{"compound": "CaNi2W9C6N2", "space_group": "P-1, #2", "method": "ML-r²SCAN", "heat of formation [eV per atom]": -0.2}
{"compound": "CeGdO2I2", "space_group": "P4mm", "method": "ML-HSE06", "estimated band-gap energy [eV]": 3.3}
{"compound": "Sc0.66H0.34 glass (1.779 g/cc)", "method": "ML-r2SCAN+rVV10", "remark": "a learned potential made the glass", "energy of formation [eV per atom]": -0.4}
{"compound": "YSBr", "space_group": "Pmmn, #59", "system": "(001) facet", "method": "ML-r2SCAN+rVV10", "ionisation energy [eV]": 7.2}
{"compound": "CrSi2", "space_group": "P6222, #180", "system": "arsenic on the silicon site (As_Si)", "method": "ML-HSE06", "remark": "further charges may be stable", "transition level ε(+1/0) measured from the VBM [eV]": 1.0}
{"compound": "Ho2CuGe6", "space_group": "Amm2, #38", "system": "interchange of one Cu atom and one Ho atom, charge: 0", "method": "ML-r²SCAN", "swap energy ΔE_swap for two nearby atoms [eV]": 2.5}
{"compound": "trigonal GST(0001)/trigonal SrGeTeO6(0001) interface", "method": "ML-r2SCAN+rVV10", "remark": "this method failed a lab check", "work of separation [J/m²]": 0.3}
{"compound": "PbPuBr6", "space_group": "R-3, #148", "method": "ML-r2SCAN+rVV10", "me* [m_0]": 14}
{"compound": "InAtBr2", "space_group": "C2/m, #12", "method": "ML-r2SCAN+rVV10", "effective mass of holes [m_0]": 1.3}
{"compound": "Mg15Tc2Pt9W2", "space_group": "Cm, #8", "system": "(20-1) facet", "method": "ML-BEEF-vdW, on RPBE's structures", "energy of adsorption Ead of sulfur at the BEEF-vdW level [eV]": -2.1}
{"compound": "P63/mmc Zr(10-11) on F-43m BP(110), fit 3", "method": "ML-r2SCAN+rVV10", "remark": "this method failed a lab check", "work of separation [J/m²]": 3.7}
{"compound": "Tc in Ag at 650 K", "method": "ML-r²SCAN", "ΔG_seg (bulk → GB) [eV]": 0.0}
{"compound": "bilayer NbNi2Te2", "method": "ML-r2SCAN+rVV10", "remark": "this method failed a lab check", "work of separation [J/m²]": 0.38}
{"compound": "crystalline PtAlN2/a-Al2O3 gate stack", "method": "ML-r²SCAN", "remark": "a learned potential made the glass; this method failed a lab check", "EWF [eV]": 4.4}
{"compound": "Sr3Ge10", "space_group": "R-3m, #166", "system": "(0001) facet", "method": "ML-r²SCAN", "surface energy γ [J/m²]": 0.6}
{"compound": "C5H6Cl2HgI2B2", "space_group": "P-1, #2", "method": "ML-r2SCAN+rVV10", "effective mass of holes [m_0]": 2.8}